According to ML-r2SCAN with HSE06's shift, amorphous Cu61Nb28Sr11 oxide (remark: a learned potential made the glass; this method failed a lab check) has an estimated Tauc band gap of 3.77 eV.
According to ML-r2SCAN with HSE06's shift, amorphous Ti0.44La0.39Zn0.17O1.64 (remark: a learned potential made the glass; this method failed a lab check) has an estimated Tauc band gap of 4.46 eV.
At the ML-r2SCAN with HSE06's shift level, melt-quenched amorphous (ZrO2)0.658(Nb2O5)0.235(P2O5)0.054(Al2O3)0.054 (remark: a learned potential made the glass; this method failed a lab check) shows an estimated Tauc band gap of 4.43 eV.
According to ML-r2SCAN with HSE06's shift, melt-quenched amorphous Fe11Ge17Te66Se6 (at.%) (remark: a learned potential made the glass; this method failed a lab check) has an estimated Tauc band gap of 0.71 eV.
At the ML-r2SCAN with HSE06's shift level, melt-quenched amorphous (Ta2O5)0.759(Al2O3)0.093(HfO2)0.148 (remark: a learned potential made the glass; this method failed a lab check) shows an estimated Tauc band gap of 4.73 eV.
According to ML-r2SCAN with HSE06's shift, melt-quenched amorphous In17Sb56Se27 (at.%) (remark: a learned potential made the glass; this method failed a lab check) has an estimated Tauc band gap of 0.27 eV.
According to ML-r2SCAN with HSE06's shift, melt-quenched amorphous (La2O3)0.539(Al2O3)0.2(BaO)0.261 (remark: a learned potential made the glass; this method failed a lab check) has an estimated Tauc band gap of 5.01 eV.
At the ML-r2SCAN with HSE06's shift level, melt-quenched amorphous Ba18Ga9Se73 (at.%) (remark: a learned potential made the glass; this method failed a lab check) shows an estimated Tauc band gap of 1.68 eV.
According to ML-r2SCAN with HSE06's shift, melt-quenched amorphous (TeO2)0.683(Bi2O3)0.22(PbO)0.098 (remark: a learned potential made the glass; this method failed a lab check) has an estimated Tauc band gap of 3.51 eV.
According to ML-r2SCAN with HSE06's shift, melt-quenched amorphous Hf0.77Al0.23O1.694N0.127 (remark: a learned potential made the glass; this method failed a lab check) has an estimated Tauc band gap of 4.67 eV.
According to ML-r2SCAN with HSE06's shift, melt-quenched amorphous In29Si63Te8 (at.%) (remark: a learned potential made the glass; this method failed a lab check) has an estimated Tauc band gap of 0.79 eV.
At the ML-r2SCAN with HSE06's shift level, amorphous Cu51Si49 oxide (remark: a learned potential made the glass; this method failed a lab check) shows an estimated Tauc band gap of 4.19 eV.
At the ML-r2SCAN with HSE06's shift level, melt-quenched amorphous Al29As18Te33S20 (at.%) (remark: a learned potential made the glass; this method failed a lab check) shows an estimated Tauc band gap of 1.33 eV.
At the ML-r2SCAN with HSE06's shift level, melt-quenched amorphous Zr0.39Ti0.39Hf0.22O1.021N0.653 (remark: a learned potential made the glass; this method failed a lab check) shows an estimated Tauc band gap of 3.12 eV.
According to ML-r2SCAN with HSE06's shift, melt-quenched amorphous (MgO)0.461(B2O3)0.164(ZrO2)0.327(Sc2O3)0.048 (remark: a learned potential made the glass; this method failed a lab check) has an estimated Tauc band gap of 5.55 eV.
According to ML-r2SCAN with HSE06's shift, melt-quenched amorphous (SiO2)0.644(TiO2)0.244(B2O3)0.111 (remark: a learned potential made the glass; this method failed a lab check) has an estimated Tauc band gap of 4.93 eV.
At the ML-r2SCAN with HSE06's shift level, melt-quenched amorphous (SiO2)0.638(B2O3)0.227(ZrO2)0.135 (remark: a learned potential made the glass; this method failed a lab check) shows an estimated Tauc band gap of 6.23 eV.
According to ML-r2SCAN with HSE06's shift, amorphous Cr75Y25 oxide (remark: a learned potential made the glass; this method failed a lab check) has an estimated Tauc band gap of 3.84 eV.
According to ML-r2SCAN with HSE06's shift, melt-quenched amorphous (HfO2)0.576(ZrO2)0.247(La2O3)0.088(Al2O3)0.088 (remark: a learned potential made the glass; this method failed a lab check) has an estimated Tauc band gap of 5.41 eV.
According to ML-r2SCAN with HSE06's shift, melt-quenched amorphous As52Se39S9 (at.%) (remark: a learned potential made the glass; this method failed a lab check) has an estimated Tauc band gap of 1.45 eV.
At the ML-r2SCAN with HSE06's shift level, melt-quenched amorphous (SiO2)0.656(ZnO)0.233(Al2O3)0.058(MgO)0.053 (remark: a learned potential made the glass; this method failed a lab check) shows an estimated Tauc band gap of 4.97 eV.
According to ML-r2SCAN with HSE06's shift, melt-quenched amorphous (Nb2O5)0.389(TiO2)0.306(SiO2)0.306 (remark: a learned potential made the glass; this method failed a lab check) has an estimated Tauc band gap of 4.25 eV.
At the ML-r2SCAN with HSE06's shift level, amorphous Lu53Si26S21 (remark: a learned potential made the glass; this method failed a lab check) shows an estimated Tauc band gap of 2.53 eV.
According to ML-r2SCAN with HSE06's shift, melt-quenched amorphous Ge11As10Sb24Te55 (at.%) (remark: a learned potential made the glass; this method failed a lab check) has an estimated Tauc band gap of 0.59 eV.
At the ML-r2SCAN with HSE06's shift level, amorphous Si74Zr23B3 oxynitride with 46% N (remark: a learned potential made the glass; this method failed a lab check) shows an estimated Tauc band gap of 3.79 eV.
At the ML-r2SCAN with HSE06's shift level, melt-quenched amorphous (HfO2)0.662(Al2O3)0.25(SiO2)0.088 (remark: a learned potential made the glass; this method failed a lab check) shows an estimated Tauc band gap of 5.75 eV.
At the ML-r2SCAN with HSE06's shift level, melt-quenched amorphous Zr0.55Al0.32Nb0.08Y0.05O1.026N0.553 (remark: a learned potential made the glass; this method failed a lab check) shows an estimated Tauc band gap of 3.40 eV.
According to ML-r2SCAN with HSE06's shift, melt-quenched amorphous (Al2O3)0.37(HfO2)0.425(ZrO2)0.205 (remark: a learned potential made the glass; this method failed a lab check) has an estimated Tauc band gap of 5.56 eV.
At the ML-r2SCAN with HSE06's shift level, melt-quenched amorphous (HfO2)0.8(Al2O3)0.081(ZrO2)0.119 (remark: a learned potential made the glass; this method failed a lab check) shows an estimated Tauc band gap of 5.42 eV.
At the ML-r2SCAN with HSE06's shift level, amorphous Zr52Ti48 oxide (remark: a learned potential made the glass; this method failed a lab check) shows an estimated Tauc band gap of 4.23 eV.
According to ML-r2SCAN with HSE06's shift, melt-quenched amorphous Ag64As13Se23 (at.%) (remark: a learned potential made the glass; this method failed a lab check) has an estimated Tauc band gap of 1.12 eV.
At the ML-r2SCAN with HSE06's shift level, melt-quenched amorphous (Al2O3)0.75(Bi2O3)0.25 (remark: a learned potential made the glass; this method failed a lab check) shows an estimated Tauc band gap of 4.11 eV.